Machine-learning estimates for real and hypothetical materials (not calculations)

compound, theory, remark, static dielectric constant
amorphous In51W34Zn15 oxide, ML-r2SCAN, a learned potential made the glass, 14.7
amorphous Si77Nb23 oxynitride with 83% N, ML-r2SCAN, a learned potential made the glass, 11.6
amorphous Al40Si39La18Ta3 oxide, ML-r2SCAN, a learned potential made the glass, 9.2
amorphous C40H29Si31 at 2.379 g/cm³, ML-r2SCAN, a learned potential made the glass, 8.0
"a-SiO₂–BaO–GeO₂ (82 mol% SiO₂, 9 mol% BaO, 9 mol% GeO₂)", ML-r2SCAN, a learned potential made the glass, 5.12
a-(ZrO₂)₀.₇₂₄(La₂O₃)₀.₁₄₉(SiO₂)₀.₁₀₃(BaO)₀.₀₂₃, ML-r2SCAN, a learned potential made the glass, 21.9
a-(TiO₂)₀.₆₂(SiO₂)₀.₂(MgO)₀.₁₈, ML-r2SCAN, a learned potential made the glass, 17.6
"a-Ge–Zr–Zn–Ti–O (20.1 at.% Ge, 6.4 at.% Zr, 6 at.% Zn, 2.8 at.% Ti and 64.7 at.% O)", ML-r2SCAN, a learned potential made the glass, 11.3
a-B₃₉C₃₅N₂₄Si₂ (ρ = 2.987 g/cm³), ML-r2SCAN, a learned potential made the glass, 10.8
amorphous Zr87Pb13 oxide, ML-r2SCAN, a learned potential made the glass, 24.2
a-Si₀.₉₁Sr₀.₀₉O₁.₇₇N₀.₀₉, ML-r2SCAN, a learned potential made the glass, 5.03
"a-ZrO₂–TeO₂ (54 mol% ZrO₂, 46 mol% TeO₂)", ML-r2SCAN, a learned potential made the glass, 18.9
amorphous Zr13Se87, ML-r2SCAN, a learned potential made the glass, 10.9
a-(In₂O₃)₀.₁₉₄(ZrO₂)₀.₃₆₁(ZnO)₀.₃₄₈(Ga₂O₃)₀.₀₉₇, ML-r2SCAN, a learned potential made the glass, 17.0
a-Al₃₉S₆₁ (at.%), ML-r2SCAN, a learned potential made the glass, 8.9
a-Ta₉Ge₂₀Se₇₁ (at.%), ML-r2SCAN, a learned potential made the glass, 9.2
a-(SiO₂)₀.₇₁₂(SrO)₀.₂₄₁(Al₂O₃)₀.₀₄₇, ML-r2SCAN, a learned potential made the glass, 6.47
a-(ZrO₂)₀.₆₁₃(Al₂O₃)₀.₂₅₃(Ga₂O₃)₀.₀₈(HfO₂)₀.₀₅₃, ML-r2SCAN, a learned potential made the glass, 16.3
a-(B₂O₃)₀.₅₅₅(SrO)₀.₃₁₉(K₂O)₀.₁₂₆, ML-r2SCAN, a learned potential made the glass, 6.78
amorphous Co66Si34 oxynitride with 20% N, ML-r2SCAN, a learned potential made the glass, 9.9
amorphous Ge77Zr19Na4 oxide, ML-r2SCAN, a learned potential made the glass, 8.3
a-(SiO₂)₀.₆₃₉(Li₂O)₀.₁₈₄(P₂O₅)₀.₁₇₇, ML-r2SCAN, a learned potential made the glass, 4.92
a-Zr₂₂Ga₁₅Se₆₃ (at.%), ML-r2SCAN, a learned potential made the glass, 17.3
a-Si₅As₁₀Se₆₂S₂₃ (at.%), ML-r2SCAN, a learned potential made the glass, 7.26